# Learned estimates of DFT results for possibly hypothetical materials (not first-principles results)

Compound & Space group & Case & Method & Result \\
\hline
trigonal SrVMoO6 & P-31c & - & ML-DFT-r2SCAN & modulus of rigidity (G) 44.0 GPa \\
cubic tungsten & Im-3m & dilute limit of Te doping & ML-DFT-r2SCAN & impurity solution energy relative to its pure element 3.34 eV \\